Estimated by a model fitted to DFT

crystal, functional, remark, work of separation [J/m²]
P-3m1 BaMg2As2 (0001)/P6_3/m Si3N4 (10-10) junction, surrogate r2SCAN+rVV10, -, 2.1
P63/mmc TiSe(10-10) on Im-3m Nb(100), surrogate r2SCAN+rVV10, -, 2.8
Pm-3m ScAl3 (110)/P4/mmm TiAlN2 (110) [rock salt (100)] junction, surrogate r2SCAN+rVV10, -, 1.4
Pnnm OsSb2 (110)/P4_2/mnm ZnF2 (110) junction, surrogate r2SCAN+rVV10, -, 0.5
P-3m1 PtSe2(0001) on P63/mmc ScAl3C3(0001), surrogate r2SCAN+rVV10, this method failed a lab check: work of separation, 1.4
Fm-3m VN (100)/F-43m CuI (100) junction, surrogate r2SCAN+rVV10, this method failed a lab check: work of separation, 0.8
Fd-3m ZnCr2O4 (111)/Pnnm OsSb2 (010) junction, surrogate r2SCAN+rVV10, -, 1.2
Pnma SrRuO3(010) on P-3m1 CaMg2Sb2(0001), surrogate r2SCAN+rVV10, this method failed a lab check: work of separation, 2.5
Fd-3m LaMg2 (111)/Pnma Pt2Ge3 (100) junction, surrogate r2SCAN+rVV10, -, 3
Pm-3m SrTl (111)/Pm-3m FeNi3 (111) junction, surrogate r2SCAN+rVV10, -, 2.3
I4/mcm KN3(001) on F-43m InAs(100), surrogate r2SCAN+rVV10, -, 0.4
Pmmn Cu3Al (100)/R-3m RbLaS2 (0001) junction, surrogate r2SCAN+rVV10, this method failed a lab check: work of separation, 0.3